Machine-learning estimates, not calculations

Q: What does estimated r²SCAN+rVV10 give for β-K₂SO₄(100) deposited on rhombohedral AgScO₂(0001)?
A: The ideal work of separation is 0.97 J/m^2.